| crystal | space group | theory | remark | result |
|---|---|---|---|---|
| ZrNi4Cu | F-43m | ML-DFT-r2SCAN | - | average interband contribution to Im(ε) in the 800–2500 nm range 60.7 |
| FeCo2Si3 | P212121 | ML-DFT-r2SCAN | - | average interband contribution to Im(ε) in the 800–2500 nm range 19.7 |
| PrAlSe3 | Cmcm | ML-r²SCAN+rVV10 | - | elastic modulus c13 43 GPa |
| ZnH2 | I-42d | ML-r²SCAN+rVV10 and r²SCAN | - | max. coupling kt² 0.27 % |
| Th2Fe3Co3Si2 | P-62m | ML-DFT-r2SCAN | - | abs. cross section per particle volume (small sphere in water, 700–1350 nm) 4.11 μm²/μm³ |
| Nb(110) coating on RhSi(110) (FeSi structure) | - | ML-r²SCAN+rVV10 | this method failed a lab check | equilibrium wetting angle θeq 55 ° |
| La8Ru3ScSe4 | R-3m | ML-r²SCAN+rVV10 | - | average volume per atom 27.5 Å³ per atom |
| PO(S2O7)(SO4) | R-3 | ML-r²SCAN+rVV10 | - | transverse sound velocity 2.53 km s⁻¹ |